Surrogate-model predictions for real and hypothetical materials (not simulated directly):

We ran ML-r2SCAN with HSE06 band edges on PdBi2 on CdTe(110) (remark: this method failed a lab check) and found that its φ_Bn is 0.31 eV. We ran ML-r2SCAN with HSE06 band edges on a ZrH contact to AlN(000-1) (remark: this method failed a lab check) and found that its φ_Bn is 2.00 eV. We ran ML-r2SCAN with HSE06 band edges on a CoAl contact to Si(100), with segregated La (remark: this method failed a lab check) and found that its φ_Bn is 0.33 eV. When an Er₂Pt contact to Ga₂AsSb(001) is calculated with ML-r2SCAN with HSE06 band edges (remark: this method failed a lab check; 4f levels left out), the φ_Bn is -0.17 eV. When a TaNi₂Ga contact to O-terminated diamond(110) is calculated with ML-r2SCAN with HSE06 band edges (remark: this method failed a lab check), the φ_Bn is 3.35 eV. We ran ML-r2SCAN with HSE06 band edges on ScPd3 on BP(110) (remark: this method failed a lab check) and found that its φ_Bn is 1.27 eV. We ran ML-r2SCAN with HSE06 band edges on ScPd2Ga on AlGaAs2(001) (remark: this method failed a lab check) and found that its φ_Bn is 0.74 eV. We ran ML-r2SCAN with HSE06 band edges on a Ca₅Si₃ contact to 3C-SiC(100) (remark: this method failed a lab check) and found that its φ_Bn is 0.46 eV. When PtSi on ZnTe(001) is calculated with ML-r2SCAN with HSE06 band edges (remark: this method failed a lab check), the φ_Bn is 1.26 eV. We ran ML-r2SCAN with HSE06 band edges on a CaSi contact to AlN(000-1) (remark: this method failed a lab check) and found that its φ_Bn is 3.01 eV. When Ho on GaN(0001) is calculated with ML-r2SCAN with HSE06 band edges (remark: this method failed a lab check; 4f levels left out), the φ_Bn is 1.10 eV. We ran ML-r2SCAN with HSE06 band edges on a Cr₃Ge contact to c-BN(001) (remark: this method failed a lab check) and found that its φ_Bn is 3.27 eV. We ran ML-r2SCAN with HSE06 band edges on a ScSe contact to GaSb(110) (remark: this method failed a lab check) and found that its φ_Bn is 0.54 eV. When a ZrGa contact to GaAs(110) is calculated with ML-r2SCAN with HSE06 band edges (remark: this method failed a lab check), the φ_Bn is 0.50 eV. We ran ML-r2SCAN with HSE06 band edges on a Zr₅Si₃ contact to N-terminated diamond(110) (remark: this method failed a lab check) and found that its φ_Bn is 2.70 eV. When TaB on Ga2AsSb(001) is calculated with ML-r2SCAN with HSE06 band edges (remark: this method failed a lab check), the φ_Bn is 0.19 eV.